Estimates for ideal, clean interfaces

{"formula": "ZrTe(10-11)/ScTaO4(110) junction", "xc": "surrogate r2SCAN+rVV10", "remark": "this method failed a lab check: work of separation", "work of separation (WoS) [J m-2]": 1.68}
{"formula": "Nd2O3(0001)/KCuO2(010) junction", "xc": "surrogate r2SCAN+rVV10", "work of separation (WoS) [J m-2]": 0.58}
{"formula": "Fm-3m ScS(100) on Fm-3m Al(111)", "xc": "surrogate r2SCAN+rVV10", "work of separation (WoS) [J m-2]": 1.05}
{"formula": "ScSb(100)/cubic GeTe(110) junction", "xc": "surrogate r2SCAN+rVV10", "remark": "this method failed a lab check: work of separation", "work of separation (WoS) [J m-2]": 0.74}
{"formula": "FePd(001)/FeNi3(111) junction", "xc": "surrogate r2SCAN+rVV10", "work of separation (WoS) [J m-2]": 4.88}
{"formula": "MoP(10-11)/cubic TaN(100) junction", "xc": "surrogate r2SCAN+rVV10", "work of separation (WoS) [J m-2]": 3.31}
{"formula": "Cr(111)/FePt(101) junction", "xc": "surrogate r2SCAN+rVV10", "work of separation (WoS) [J m-2]": 4.16}
{"formula": "P6/mmm ThNi2(0001) on Pbcn MgTe2O5(010)", "xc": "surrogate r2SCAN+rVV10", "remark": "this method failed a lab check: work of separation", "work of separation (WoS) [J m-2]": 4.57}
{"formula": "VB(010)/Mo3Al2C(100) junction", "xc": "surrogate r2SCAN+rVV10", "work of separation (WoS) [J m-2]": 5.77}
{"formula": "ZrW2(110)/NdTe(100) junction", "xc": "surrogate r2SCAN+rVV10", "work of separation (WoS) [J m-2]": 2.32}
{"formula": "Hf(0001)/BaBiO3(10-1) junction", "xc": "surrogate r2SCAN+rVV10", "remark": "this method failed a lab check: work of separation", "work of separation (WoS) [J m-2]": 5.06}
{"formula": "Tb(0001)/LaH2(111) junction", "xc": "surrogate r2SCAN+rVV10", "work of separation (WoS) [J m-2]": 1.79}
{"formula": "P-3m1 Co2AlSi2(0001) on F-43m BAs(110)", "xc": "surrogate r2SCAN+rVV10", "remark": "this method failed a lab check: work of separation", "work of separation (WoS) [J m-2]": 1.64}
{"formula": "BaZnO2(01-12)/Ba3MgNb2O9(10-12) junction", "xc": "surrogate r2SCAN+rVV10", "work of separation (WoS) [J m-2]": 2.05}
{"formula": "PtCoO2(01-12)/In(110) junction", "xc": "surrogate r2SCAN+rVV10", "work of separation (WoS) [J m-2]": 1.64}
{"formula": "CdSiAs2(101)/LiH(100) junction", "xc": "surrogate r2SCAN+rVV10", "work of separation (WoS) [J m-2]": 0.26}
{"formula": "Ag(001) on LaAlO3(10−14) (rhombohedral perovskite structure)", "xc": "surrogate r2SCAN+rVV10", "remark": "this method failed a lab check: a work of adhesion's change between two substrates", "interfacial cleavage energy [J m-2]": 0.81}
{"formula": "Al(100)/Ir2Si(001) junction", "xc": "surrogate r2SCAN+rVV10", "work of separation (WoS) [J m-2]": 3.95}
{"formula": "Zn(0001)/ThO2(110)", "xc": "surrogate r2SCAN+rVV10", "remark": "this method failed a lab check: a work of adhesion's change between two substrates", "interfacial cleavage energy [J m-2]": 0.83}
{"formula": "HfTe5(010)/Si(111) junction", "xc": "surrogate r2SCAN+rVV10", "remark": "this method failed a lab check: work of separation", "work of separation (WoS) [J m-2]": 0.89}
{"formula": "Fm-3m Fe3Al(110) on R-3m SrCN2(01-12)", "xc": "surrogate r2SCAN+rVV10", "remark": "this method failed a lab check: work of separation", "work of separation (WoS) [J m-2]": 1.1}
{"formula": "P6/mmm ZrB2(10-11) on Pnma FeB(001)", "xc": "surrogate r2SCAN+rVV10", "work of separation (WoS) [J m-2]": 3.65}
{"formula": "Co2AlSi2(01-11)/GaP(110) junction", "xc": "surrogate r2SCAN+rVV10", "remark": "this method failed a lab check: work of separation", "work of separation (WoS) [J m-2]": 1.51}
{"formula": "Cmcm SrSn(111) on I4/mmm TaNi2(112)", "xc": "surrogate r2SCAN+rVV10", "work of separation (WoS) [J m-2]": 2.31}
{"formula": "LaZn(100)/BaSb2O6(10-12) junction", "xc": "surrogate r2SCAN+rVV10", "remark": "this method failed a lab check: work of separation", "work of separation (WoS) [J m-2]": 3.46}
{"formula": "Mo5Si3(100)/Nb5B6(010) junction", "xc": "surrogate r2SCAN+rVV10", "work of separation (WoS) [J m-2]": 4.78}
{"formula": "R-3m Cs2O(0001) on P-421m AgYTe2(101)", "xc": "surrogate r2SCAN+rVV10", "work of separation (WoS) [J m-2]": 0.33}
{"formula": "V3B4(112)/Nb6C5(110) junction", "xc": "surrogate r2SCAN+rVV10", "work of separation (WoS) [J m-2]": 3.94}
{"formula": "P-3m1 Ba5Ta4O15(0001) on Fd-3m MgAl2O4(111)", "xc": "surrogate r2SCAN+rVV10", "work of separation (WoS) [J m-2]": 2.37}
{"formula": "R-3m KHoS2(10-11) on P63mc PbI2(0001) [4H polytype]", "xc": "surrogate r2SCAN+rVV10", "work of separation (WoS) [J m-2]": 0.18}
{"formula": "LaSe(100)/ScSi(010) junction", "xc": "surrogate r2SCAN+rVV10", "work of separation (WoS) [J m-2]": 0.97}
{"formula": "ZrRh3(110)/rhombohedral MoS2(0001) junction", "xc": "surrogate r2SCAN+rVV10", "remark": "this method failed a lab check: work of separation", "work of separation (WoS) [J m-2]": 1.87}